Surrogate-model predictions

| Compound | Case | Method | Defect-pair binding energy for Sc_Ga(0) + K_i(+1) → Sc_Ga–K_i(+1) [eV] |
|---|---|---|---|
| wurtzite GaN | one Sc atom in place of a host Ga atom paired with the K_i defect at nearest-neighbour distance | ML-estimated HSE06 | 0.15 |